{"formula": "palladium indium arsenide (Pd12In3As)", "sg": "#123", "xc": "ML-DFT (r2SCAN)", "imaginary part of the interband dielectric function at 1.25 eV": 38.6}
{"formula": "VFeB2", "sg": "Pnma", "xc": "ML-DFT (r2SCAN)", "imaginary part of the interband dielectric function at 1.25 eV": 36.1}
{"formula": "PSbSn", "sg": "#198", "xc": "ML-DFT (r2SCAN)", "imaginary part of the interband dielectric function at 1.25 eV": 28.0}
{"formula": "Hf2Ti3Nb5V5Mo10", "sg": "C222", "xc": "ML-DFT (r2SCAN)", "imaginary part of the interband dielectric function at 1.25 eV": 35.1}
{"formula": "HfNi8", "sg": "I4/mmm", "xc": "ML-DFT (r2SCAN)", "imaginary part of the interband dielectric function at 1.25 eV": 37.5}
{"formula": "Ca-Cu-In-Al compound Ca2CuIn3Al4", "sg": "#115", "xc": "ML-DFT (r2SCAN)", "imaginary part of the interband dielectric function at 1.25 eV": 21.2}
{"formula": "barium magnesium silicide (Ba2MgSi)", "sg": "#38", "xc": "ML-r2SCAN+rVV10", "imaginary part of the interband dielectric function at 1.25 eV": 14.6}
{"formula": "silver palladium rhodium sulfide (AgPd3RhS8)", "sg": "#166", "xc": "ML-DFT (r2SCAN)", "imaginary part of the interband dielectric function at 1.25 eV": 17.7}
{"formula": "La-Zn-Al compound La2Zn2Al5", "sg": "#123", "xc": "ML-DFT (r2SCAN)", "imaginary part of the interband dielectric function at 1.25 eV": 40.0}
{"formula": "Ti4GaPt", "sg": "C2/m", "xc": "ML-DFT (r2SCAN)", "imaginary part of the interband dielectric function at 1.25 eV": 34.2}
{"formula": "TiCuZn2", "sg": "P4/mmm", "xc": "ML-DFT (r2SCAN)", "imaginary part of the interband dielectric function at 1.25 eV": 19.3}
{"formula": "Ga-Ni-Mo-Pd compound Ga12Ni5Mo5Pd18", "sg": "#38", "xc": "ML-DFT (r2SCAN)", "imaginary part of the interband dielectric function at 1.25 eV": 38.4}
{"formula": "yttrium platinum bismuth selenide (Y6PtBi2Se3)", "sg": "#157", "xc": "ML-DFT (r2SCAN)", "imaginary part of the interband dielectric function at 1.25 eV": 13.1}
{"formula": "Cu4Zn8In", "sg": "I4/mmm", "xc": "ML-DFT (r2SCAN)", "imaginary part of the interband dielectric function at 1.25 eV": 67}
{"formula": "Ca-Co-Cu-Ni compound Ca15Co2Cu15Ni3", "sg": "#164", "xc": "ML-DFT (r2SCAN)", "imaginary part of the interband dielectric function at 1.25 eV": 22.4}
{"formula": "silver germanide (Ag5Ge)", "sg": "#2", "xc": "ML-DFT (r2SCAN)", "imaginary part of the interband dielectric function at 1.25 eV": 35.1}
{"formula": "Mg-Y-Pd compound Mg4YPd15", "sg": "#123", "xc": "ML-DFT (r2SCAN)", "imaginary part of the interband dielectric function at 1.25 eV": 17.6}
{"formula": "Mg-Os-Pd compound Mg4OsPd3", "sg": "#166", "xc": "ML-DFT (r2SCAN)", "imaginary part of the interband dielectric function at 1.25 eV": 27.3}
{"formula": "La2CrAg", "sg": "P21/m", "xc": "ML-DFT (r2SCAN)", "imaginary part of the interband dielectric function at 1.25 eV": 33.0}
{"formula": "Sn-Ga-Bi compound Sn8Ga2Bi", "sg": "#12", "xc": "ML-DFT (r2SCAN)", "imaginary part of the interband dielectric function at 1.25 eV": 55.6}
{"formula": "Yb-Mn-Pd-Au compound Yb2Mn9Pd9Au7", "sg": "#6", "xc": "ML-DFT (r2SCAN)", "imaginary part of the interband dielectric function at 1.25 eV": 29.0}
{"formula": "Ca-Mg-Mn-Pd compound Ca2Mg12MnPd", "sg": "#1", "xc": "ML-DFT (r2SCAN)", "imaginary part of the interband dielectric function at 1.25 eV": 32.2}
{"formula": "Y2WMoN6", "sg": "Fm-3m", "xc": "ML-DFT (r2SCAN)", "imaginary part of the interband dielectric function at 1.25 eV": 13.4}
{"formula": "Ba7Mg2Zn7Rh4", "sg": "C2/m", "xc": "ML-DFT (r2SCAN)", "imaginary part of the interband dielectric function at 1.25 eV": 21.9}